# Output of a DFT surrogate for possibly hypothetical materials (not first-principles results)

Calculations on the Hg<sub>0.6875</sub>Zn<sub>0.3125</sub>S<sub>0.0625</sub>Te<sub>0.9375</sub>/Mg<sub>0.1875</sub>Cd<sub>0.8125</sub>Te heterojunction (substrate: CdTe(110)) with ML-HSE06 + SOC (remark: this method failed a lab check) yield a valence band step from Cd<sub>0.8125</sub>Mg<sub>0.1875</sub>Te to Hg<sub>0.6875</sub>Zn<sub>0.3125</sub>S<sub>0.0625</sub>Te<sub>0.9375</sub> of 0.48 eV.

With ML-r²SCAN+rVV10, we obtain for Ccce AuSn4(010) on Pa-3 RuS2(100) (remark: this method failed a lab check) a work of interfacial separation of 1.16 J m⁻².

With ML-r²SCAN+rVV10, we obtain for Hf6Al3Sb3Te2As4 (P-62m) a ΔH<sub>f</sub> of -0.69 eV atom⁻¹.

With ML-HSE06, we obtain for BeCN<sub>2</sub> (I-42d) a ΔH<sub>f</sub> of -0.46 eV atom⁻¹.

With ML-BEEF-vdW, on RPBE's structures, we obtain for the (10-10) surface of CdMn2O6 (P321) an O adsorption energy (BEEF-vdW) of 2.79 eV.

Calculations on AgMn<sub>2</sub>O<sub>4</sub>B (Pbca) with ML-HSE06 yield a predicted band-gap energy of 2.32 eV.

With ML-r²SCAN+rVV10 with HSE06 band edges, we obtain for a Ba-on-Ag substitution in Bi<sub>2</sub>AgSe<sub>3</sub>Br (P2<sub>1</sub>/m) (remark: further charges may be stable) an ε(+/0) − E<sub>v</sub> of 1.13 eV.

With ML-HSE06, we obtain for CeZnAsN11 (Pna21) a predicted band-gap energy of 2.25 eV.

Calculations on the (131) face of ferric titanate (Fe<sub>2</sub>TiO<sub>5</sub>) (Cmc2<sub>1</sub>) with an ML model of the study of adsorption in HSE06 (starting from r²SCAN's structures) yield a HSE06 adsorption energy of CO of -0.43 eV.

Calculations on Au<sub>2</sub>Fe<sub>2</sub>Zn<sub>2</sub>Y<sub>3</sub> (P4<sub>1</sub>) with ML-r²SCAN+rVV10 yield a shear elastic modulus of 31.6 GPa.

Calculations on a neutral Se-site vacancy in Al<sub>2</sub>CaSe<sub>4</sub> (I-4) (under selenium-rich conditions) with ML-HSE06 yield an E<sub>form</sub> of 3.32 eV.

Calculations on NaY3FeOs3O14 (Pccm) with ML-HSE06 yield an ε<sub>∞</sub> of 6.09.